ML-DFT (r2SCAN) gives amorphous Si55La45 oxynitride with 20% N (remark: a learned potential made the glass) a formation energy per atom of -2.92 eV/atom.
ML-DFT (r2SCAN) predicts that non-crystalline Al<sub>0.63</sub>Ta<sub>0.27</sub>Si<sub>0.1</sub>O<sub>1.82</sub> (remark: a learned potential made the glass) has a formation energy per atom of -3.05 eV/atom.
ML-DFT (r2SCAN) predicts that amorphous Si56Al32La12 oxynitride with 40% N (remark: a learned potential made the glass) has a formation energy per atom of -2.29 eV/atom.
ML-r2SCAN+D3 predicts that non-crystalline As<sub>39</sub>Ge<sub>13</sub>S<sub>32</sub>Te<sub>16</sub> (remark: a learned potential made the glass) has a formation energy per atom of -0.03 eV/atom.